At the ML-r2SCAN shifted to the HSE06 gap level, Sn2Co2VSc (Pc, No. 7) shows a direct absorption onset at α = 1 μm⁻¹ of 1.22 eV.

According to ML-r2SCAN shifted to the HSE06 gap + SOC, IrNaRb2F6 (Fm-3m, No. 225) has a direct absorption onset at α = 1 μm⁻¹ of 5.96 eV.

At the ML-r2SCAN+U shifted to the HSE06 gap level, WCrF7 (P-1, No. 2) shows a direct absorption onset at α = 1 μm⁻¹ of 2.29 eV.

At the ML-r2SCAN+rVV10 shifted to the HSE06 gap level, NiPTe3 (C2/m, No. 12) shows a direct absorption onset at α = 1 μm⁻¹ of 1.44 eV.

According to ML-r2SCAN shifted to the HSE06 gap, Gd4Y6Zn2Cd3O20 (P1) has a direct absorption onset at α = 1 μm⁻¹ of 4.49 eV.

At the ML-r2SCAN shifted to the HSE06 gap level, Sn3CdZn2Mg3O12 (R3, No. 146) shows a direct absorption onset at α = 1 μm⁻¹ of 3.88 eV.

According to ML-r2SCAN shifted to the HSE06 gap, PdTl2ClF3 (Amm2, No. 38) has a direct absorption onset at α = 1 μm⁻¹ of 3.58 eV.

According to ML-r2SCAN+rVV10 shifted to the HSE06 gap, Mg4CaTe5 (P2_1/c, No. 14) has a direct absorption onset at α = 1 μm⁻¹ of 2.92 eV.

At the ML-r2SCAN+rVV10 shifted to the HSE06 gap level, UDyK2Se4 (P2_12_12_1, No. 19) shows a direct absorption onset at α = 1 μm⁻¹ of 1.19 eV.

According to ML-r2SCAN shifted to the HSE06 gap, VNbS5 (P2_1/c, No. 14) has a direct absorption onset at α = 1 μm⁻¹ of 1.13 eV.

According to ML-r2SCAN shifted to the HSE06 gap, F2Te4SO14 (P-1) has a direct absorption onset at α = 1 μm⁻¹ of 4.95 eV.

At the ML-r2SCAN shifted to the HSE06 gap level, Li2Nb4O11 (R3c) shows a direct absorption onset at α = 1 μm⁻¹ of 4.76 eV.

At the ML-r2SCAN shifted to the HSE06 gap + SOC level, ThCs2Cl6 (P1, No. 1) shows a direct absorption onset at α = 1 μm⁻¹ of 6.02 eV.

At the ML-r2SCAN+U shifted to the HSE06 gap level, NpFeCaO5 (C2/c, No. 15) shows a direct absorption onset at α = 1 μm⁻¹ of 2.70 eV.

At the ML-r2SCAN shifted to the HSE06 gap level, Zn3BCNCl2 (Pnma, No. 62) shows a direct absorption onset at α = 1 μm⁻¹ of 4.18 eV.

According to ML-r2SCAN shifted to the HSE06 gap, HfSe2O8 (Fmmm, No. 69) has a direct absorption onset at α = 1 μm⁻¹ of 5.86 eV.